Machine-learning estimates, not calculations

* hafnium oxide HfO2 (Pca2_1, No. 29), nearest-neighbor Li_{Hf}–Lu_{Hf} pair: ML-predicted HSE06 (remark: shallow levels aren't counted) transition level above valence band (-2/-4) 1.98 eV
* romarchite (SnO), nearest-neighbor C_{O}–Sr_{Sn} pair: ML-HSE06 binding energy (positive if they attract) (C_O(+4) + Sr_Sn(0) → C_O–Sr_Sn(+4)) 0.41 eV
* anatase (TiO2), nearest-neighbor Hf_{Ti}–Fe_{i} pair: ML-predicted HSE06 binding energy (positive if they attract) (Hf_Ti(0) + Fe_i(+3) → Hf_Ti–Fe_i(+3)) -0.04 eV
* 4H-SiC, nearest-neighbor C_{Si}–Cl_{Si} pair: ML-estimated HSE06 (remark: shallow levels aren't counted) transition level above valence band (+3/+2) 0.62 eV
* HfZrO4 (Pc), Ba on Hf's site next to F on O's site, an ordered alloy: estimated HSE06 (remark: shallow levels aren't counted) transition level above valence band (+2/+1) 0.61 eV
* zinc-blende AlAs, Ca_{i} migration, 2+ charge state: surrogate r2SCAN migration barrier 1.56 eV
* zinc-blende ZnSe, Ru_{i} migration, neutral charge state: ML-estimated r2SCAN migration barrier 0.94 eV
* NiSi2 (Fm-3m), Pd migration by the vacancy mechanism, fluorite-type, on Si's site, paired with a vacancy of Si: estimated r2SCAN migration barrier 1.78 eV
* tetragonal SrTiO3 (I4/mcm), Al on Sr's site next to W on Sr's site: ML-predicted HSE06 (remark: shallow levels aren't counted) transition level above valence band (+1/0) 3.29 eV
* diamond cubic Si (Fd-3m, No. 227), nearest-neighbor Ag_{Si}–B_{Si} pair: estimated HSE06 (remark: shallow levels aren't counted) transition level above valence band (0/-1) 0.54 eV
* diamond-cubic C, Zn_{i} migration, 2+ charge state: ML-r2SCAN migration barrier 1.51 eV
* zinc-blende InP, Ge_{i} migration, 4+ charge state: estimated r2SCAN migration barrier 1.9 eV
* zinc-blende GaP, nearest-neighbor Se_{P}–Te_{P} pair: estimated HSE06 binding energy (positive if they attract) (Se_P(+1) + Te_P(+1) → Se_P–Te_P(+2)) -0.37 eV
* zircon-type HfSiO4, interstitial vanadium diffusion, 5+ charge state: ML-predicted HSE06 migration barrier 1.12 eV
* beta-Ga2O3 (C2/m), Al on Ga's site next to N on O's site: surrogate HSE06 binding energy (positive if they attract) (Al_Ga(0) + N_O(0) → Al_Ga–N_O(0)) -0.21 eV
* calcium fluoride CaF2 (Fm-3m, No. 225), nearest-neighbor Y_{Ca}–Cr_{i} pair: ML-predicted HSE06 (remark: shallow levels aren't counted) transition level above valence band (0/-1) 9.15 eV
* bixbyite In2O3 (Ia-3), P on In's site next to Ti on In's site: ML-estimated HSE06 binding energy (positive if they attract) (P_In(0) + Ti_In(+1) → P_In–Ti_In(+1)) 0.37 eV
* α-Al2O3 (R-3c, No. 167), nearest-neighbor Fe_{Al}–Ga_{Al} pair: ML-HSE06 binding energy (positive if they attract) (Fe_Al(+2) + Ga_Al(0) → Fe_Al–Ga_Al(+2)) -0.02 eV
* rutile SnO2, Sn-vacancy-assisted migration of Sn-site Mo, 2- charge state: ML-predicted HSE06 migration barrier 3.92 eV
* Si3N4 (P63/m), Ba migration by the interstitial mechanism, β-phase, charge +2: ML-predicted r2SCAN migration barrier 0.2 eV
* A-type La2O3, nearest-neighbor Be_{La}–V_{O} pair: ML-predicted HSE06 binding energy (positive if they attract) (between neutral defects) 3.56 eV
* wurtzite BeO (P63mc), Hf on Be's site next to interstitial Co: ML-estimated HSE06 (remark: shallow levels aren't counted) transition level above valence band (+4/+3) 2.72 eV
* rhombohedral LaAlO3 (R-3c), Ti on La's site next to interstitial Co: ML-predicted HSE06 binding energy (positive if they attract) (Ti_La(-1) + Co_i(-1) → Ti_La–Co_i(-2)) 1.09 eV
* monoclinic ZrO2 (P2_1/c, No. 14), nearest-neighbor Hf_{Zr}–Na_{Zr} pair: surrogate HSE06 (remark: shallow levels aren't counted) transition level above valence band (-1/-3) 1.63 eV
* α-quartz SiO2 (P3_221, No. 154), nearest-neighbor Cd_{Si}–V_{Si} pair: surrogate HSE06 binding energy (positive if they attract) (Cd_Si(+1) + v_Si(0) → Cd_Si–v_Si(+1)) 3.51 eV
* zircon-type ZrSiO4, nearest-neighbor Hf_{Si}–Mg_{Zr} pair: surrogate HSE06 (remark: shallow levels aren't counted) transition level below conduction band (+1/0) 5.99 eV
* wurtzite GaN, nearest-neighbor As_{N}–F_{i} pair: surrogate HSE06 binding energy (positive if they attract) (As_N(+1) + F_i(+1) + h⁺ → As_N–F_i(+3)) 1.68 eV
* zinc-blende GaAs, nearest-neighbor Al_{Ga}–Ni_{i} pair: surrogate HSE06 binding energy (positive if they attract) (Fermi level at the valence band's top) -0.01 eV
* Si2N2O (Cmc2_1, No. 36), nearest-neighbor Ga_{O}–Hf_{Si} pair: ML-predicted HSE06 binding energy (positive if they attract) (between neutral defects) 0.85 eV
* cubic Y2O3 (Ia-3), N on O's site next to Zn on Y's site: estimated HSE06 (remark: shallow levels aren't counted) transition level above valence band (+3/+2) 1.5 eV
* rock-salt MgO, nearest-neighbor H_{i}–Na_{i} pair: ML-predicted HSE06 (remark: shallow levels aren't counted) transition level above valence band (+2/0) 4.33 eV
* wurtzite AlN, nearest-neighbor I_{N}–V_{N} pair: ML-predicted HSE06 binding energy (positive if they attract) (I_N(0) + v_N(0) → I_N–v_N(0)) 2.27 eV